Output of a DFT surrogate for known or invented materials (not calculations):

We ran ML-r²SCAN+rVV10 with HSE06 band edges on Hf(0001) bonded to TiO2(101) (anatase type) and found that its Schottky barrier Φn is 0.01 eV.
When Ba(110) bonded to orthorhombic perovskite-type LaScO3(010) is calculated with ML-r²SCAN+rVV10 with HSE06 band edges, the Schottky barrier Φn is 1.63 eV.
When Mo(110) bonded to litharge-type SnO(001) is calculated with ML-r²SCAN+rVV10 with HSE06 band edges, the Schottky barrier Φn is -0.12 eV.
We ran ML-r²SCAN+rVV10 with HSE06 band edges on V(110) bonded to zircon-type ZrSiO4(101) and found that its Schottky barrier Φn is 1.88 eV.